Estimates, from a fitted model

Columns: ML-estimated formation energy [eV per atom]; ML-estimated Debye temperature [K]; ML-estimated coefficient of linear thermal expansion [ppm/K]
LaHCl₂, -2.2 244 20.6
Ca₁₅TiO₁₇, -3.3 625 12.8
Rb2Sr3ZnBr10, -2.1 150 32.3
BiRhSeS₆, -0.31 233 12.8
AlCrH6, 0.06 570 16.2
H₂PtWO₅, -1.4 267 14.7
Ti₃Pd₄, -0.59 253 11.9
KCsO, -1.3 161 28.6
Mn₂La, -0.03 215 12.9
OSe₈ (space group Pca2₁, #29), -0.09 151 28.3
TmSc₂TlS₅, -1.9 276 12.2
Tb3Si2Se8I, -1.4 209 12.8
TiCu2Sn, -0.24 277 14.5
CeV₅, 0.04 251 6.7
BiS, -0.30 165 16.2
CaP6, -0.40 359 11.0
HfAl₁.₆₃Zn₁.₃₇, -0.46 395 12.5
GeCu₈Te₆, -0.14 211 14.7
LiTeH₂Br, -0.64 152 29.7
GdRh₁₂, -0.13 390 8.3
NaGaH₂CO₅, -1.7 438 18.2
AuGe₂, 0.01 238 14.7
La₃Ir₂₂, -0.19 274 6.1
Sr₃FeF₉, -3.7 358 15.7